Estimates, from a fitted model

# ML-estimated static dielectric constant ε(0); ML-estimated optical dielectric constant; ML-estimated total thermal conductivity [W/(m K)]
Al0.97In0.03N 9 4.24 41
Bi6O16P3 34 4.57 1.7
FeGe0.64Sn0.36O3 11 3.77 3.5
Sc0.07Al0.93N 11 4.31 16
RbLa2H4I3O4 9 3.67 1.4
La2Tl0.5Cu0.5O4 23 5.2 1.9
NbNdO6Si 23 4.08 2.3
Na1.62Ag0.38WO4 8 3.15 1.2
Ca6Mo2Nb6Hg4O29 32 4.71 1.1
Ba3LaNb3O9.6S2.4 35 4.98 1.4
KNaF3 6.7 2.07 2.2
SmTiNbO6 (Pnma) 38 4.96 2.0
Na0.94K0.06I 7.0 3.01 1.2
AgTa0.59Nb0.41O3 410 5.8 2.0
NBr3 (Pnma, No. 62) 5.0 4.63 1.2
Sr2Zr1.52Ti0.48O6 61 4.39 3.5
FeSc2Te4 23 12.3 1.6
Li2FeTiO4 22 4.86 2.8
Sb0.99Bi0.01F3 14 2.74 1.0
GdMg4B3O10 (Cm, No. 8) 9 2.91 3.3
CsYbGe 15 10.6 1.2
PTFE (CF2) (Pnma, No. 62) 3.3 1.81 3.2
CaTi2PbO6 410 5.8 2.3
Sr2CdSi2O7 9 2.92 2.1